# ML estimates for real and hypothetical materials (not simulated directly)

TiIr on AlN(10-10) was studied in ML-DFT-r2SCAN, where its interface energy E_int equals 1.79 J m-2. RhO2/ZnO(10-10) was studied in ML-DFT-r2SCAN, where its interface energy E_int equals 1.48 J m-2. CrSi on Si(111), with segregated Ga was studied in ML-DFT-r2SCAN, where its interface energy E_int equals 1.28 J m-2. Within ML-DFT-r2SCAN, ScNiGa2/Si(111), with Cl segregated at the interface is found to have an interface energy E_int of 0.22 J m-2.